ML-PBEsol + SOC gives Zr₂NiSn₅Rh₄ (space group P4̄3m, No. 215) a resistivity at 300 K of 48 μΩ cm.
ML-PBEsol + SOC predicts that BaZrTlSb₃Pd₇ (space group P4̄, No. 81) has a resistivity at 300 K of 55 μΩ cm.
ML-PBEsol gives Ta₄ScS₈ (space group P6₃/mmc, No. 194) a resistivity at 300 K of 96 μΩ cm.
ML-r2SCAN predicts that HfSi₃AsPt₃S₄ (space group P1, No. 1) has a resistivity at 300 K of 69 μΩ cm.
ML-r2SCAN gives Al₂SiNi₁₂Sb (space group P4/mmm, No. 123) a resistivity at 300 K of 31.0 μΩ cm.
ML-r2SCAN gives ScZr₃N (space group Immm, No. 71) a resistivity at 300 K of 61 μΩ cm.
ML-r2SCAN gives Sc₆Pb₂O (space group P2₁/c, No. 14) a resistivity at 300 K of 153 μΩ cm.
ML-r2SCAN gives SrC₃ (space group Pm, No. 6) a resistivity at 300 K of 24.1 μΩ cm.
ML-r2SCAN gives Ca₂SGe₂ (space group C2/m, No. 12) a resistivity at 300 K of 61 μΩ cm.
ML-PBEsol gives LaCu₅Ga₇ (space group Imm2, No. 44) a resistivity at 300 K of 15.9 μΩ cm.
ML-PBEsol gives Ba₂Ga₃Sn (space group Fmmm, No. 69) a resistivity at 300 K of 97 μΩ cm.
ML-PBEsol + SOC gives AgTa₃S₆ (space group P6₃/mcm, No. 193) a resistivity at 300 K of 105 μΩ cm.
ML-r2SCAN gives LiMo₂N₃ (space group P6₃/mcm, No. 193) a resistivity at 300 K of 49 μΩ cm.
ML-r2SCAN predicts that Zr₃V₃SnSbN₂ (space group P4/mmm, No. 123) has a resistivity at 300 K of 75 μΩ cm.
ML-r2SCAN gives GaHf2O4 (space group P21/m) a resistivity at 300 K of 44.7 μΩ cm.
ML-r2SCAN predicts that PtCuAgIn (space group F4̄3m, No. 216) has a resistivity at 300 K of 6.6 μΩ cm.
ML-r2SCAN gives La₆Ga₂Si₃Ge₃ (space group R3m, No. 160) a resistivity at 300 K of 91 μΩ cm.
ML-PBEsol + SOC predicts that NaAuSn (space group P6₃mc, No. 186) has a resistivity at 300 K of 31.5 μΩ cm.
ML-PBEsol predicts that SrZn₂ (space group P6/mmm, No. 191) has a resistivity at 300 K of 18.8 μΩ cm.
ML-PBEsol + SOC gives CaLaTl₂ (space group Fm3̄m, No. 225) a resistivity at 300 K of 37.7 μΩ cm.
ML-PBEsol predicts that Ca3Br4Sn2Ge2 (space group Immm) has a resistivity at 300 K of 43.3 μΩ cm.
ML-PBEsol + SOC gives Zr₃P₂W₅N₁₂ (space group R3̄m, No. 166) a resistivity at 300 K of 66 μΩ cm.
ML-PBEsol + SOC gives ThTi₂Be₆Ru₆ (space group Cmcm, No. 63) a resistivity at 300 K of 49 μΩ cm.
ML-r2SCAN gives Y₃Rh₃Ga₈ (space group Immm, No. 71) a resistivity at 300 K of 63 μΩ cm.
ML-PBEsol + SOC predicts that WPd₂Au (space group P4/mmm, No. 123) has a resistivity at 300 K of 11.2 μΩ cm.
ML-r2SCAN predicts that SrRh₂ (space group Imma, No. 74) has a resistivity at 300 K of 52 μΩ cm.
ML-PBEsol + SOC predicts that Ca₂Ag₂Sb₄Ir₂Pd (space group Pmmn, No. 59) has a resistivity at 300 K of 48 μΩ cm.
ML-r2SCAN gives Hf₉C₆Sb₂ (space group C2/m, No. 12) a resistivity at 300 K of 39.1 μΩ cm.
ML-r2SCAN predicts that Rh₃Al₂Bi (space group P6̄2m, No. 189) has a resistivity at 300 K of 15.7 μΩ cm.
ML-PBEsol gives Na₄Pt₂O (space group C2/c, No. 15) a resistivity at 300 K of 25.7 μΩ cm.
ML-r2SCAN gives Y₅MgTe₄ (space group I4/m, No. 87) a resistivity at 300 K of 62 μΩ cm.
ML-r2SCAN predicts that CaYRu₄ (space group F4̄3m, No. 216) has a resistivity at 300 K of 56 μΩ cm.